Approximate values from a learned model for known or invented materials (not simulated directly)

1. N3 Sc1 Sr1 Zr1 (space group P4/nmm, #129): ML-DFT (r2SCAN) energy of formation -1.69 eV per atom
2. Na1 Nd1 P2 S7 (space group P2₁/c, #14), (001) surface, from the bulk band edges: ML-hybrid DFT (HSE06) (remark: 4f levels left out) ionization potential 6.89 eV
3. Ge1 Ir1 Sc1 (space group Pnma, #62), (110) surface: ML-DFT (r2SCAN) surface energy 1.77 J/m²
4. a-C₈₉H₁₁ (at.%, 2.841 g/cc): ML-r²SCAN+rVV10 (remark: a learned potential made the glass) Young's modulus 584 GPa
5. Al1 Ba2 Cu2 (space group Immm, #71): ML-DFT (r2SCAN) energy of formation -0.07 eV per atom
6. Br1 Cu1 O2 Sr2 (space group R3̄m, #166), Cl_O defect, growth conditions giving the lowest defect formation energy: ML-r²SCAN with HSE06 band edges (remark: further charges may be stable) formation energy with Fermi level in mid gap 2.22 eV
7. Mg2ZnB3O6F3 (space group Pca21): ML-r²SCAN and HSE06 electronic permittivity 2.42
8. TiN (100) [Fm3̄m] grown on GeS (100) [Pnma]: ML-r²SCAN+rVV10 (remark: this method failed a lab check) work of separation 0.69 J/m²